The numbers that follow are not calculations or measurements: all are machine-learned estimates of what the specified method would give. Some random noise has been added.

Property: minimum segregation energy (interface minus semiconductor interior, at the most favourable site); system: interstitial Ag at the interface of Si(001) with an overlayer of CaGe (CrB type) (remark: an idealized interface); ML-predicted r2SCAN value: -1.6 eV.
When an extra Sc atom between lattice sites at an interface site in the Nb3Pt/Si(110) stack (remark: an idealized interface) is treated with ML-predicted r2SCAN, the interfacial segregation energy is -2.0 eV.
The short answer is that the ML-predicted r2SCAN+rVV10 interfacial work of separation for an overlayer of Ag(111) on MnP-type NiGe(111) with Cl at a dose of 4.9e14 cm^-2 at the buried interface (remark: this method has passed no lab check, and failed one on pairs that react) is about 0.6 J/m².
In the case of one C atom in place of a host Sn atom immediately neighbouring W at a site normally held by Sn in litharge-type SnO, the association energy (energy released on pairing, with all species neutral) from ML-predicted HSE06 is 0.6 eV.
The value we adopt for the ML-predicted r2SCAN relaxed separation work of RuAl(110) on Sr-ended orthorhombic perovskite-type SrZrO3(101) with H at 0.67 monolayer coverage where the two meet (remark: not checked against measurements) is 0.6 J/m2.
Using ML-predicted HSE06, we find that the binding energy (drop in energy from two distant neutral defects to one neutral pair) for the 1NN complex of Sn occupying one Si site with substitutional Sb on the Ge site in SiGe, ordered as zinc blende (the real alloy is random) is 0.2 eV.
Our ML-predicted r2SCAN estimate of the dopant segregation energy for a single Al interstitial at the amorphous Hf0.7Ga0.3O1.85/SiGe3(001) interface (remark: an idealized interface; a learned potential made the glass) is -5.7 eV.
For the relaxed work of separation for Al-ended γ-LiAlO2-type LiAlO2(101) covered first with N at an areal density of 7.2 nm^-2 and then with Fe(110) (remark: this method failed a lab check: a work of adhesion's change between two substrates), the ML-predicted r2SCAN+rVV10 value is about 1.2 J/m2.
